* interface between CuZn(110) and LaGaO₃(100): ML-r2SCAN+rVV10 (remark: this method failed a lab check) work of separation 1.10 J/m²